These calculated values have been blurred a little, so none is exact

At the approximate HSE06 level, a titanium-for-hafnium substitution (Ti$_\text{Hf}$) in m-hafnium oxide shows a transition level above valence band (0/-1) of 3.58 eV.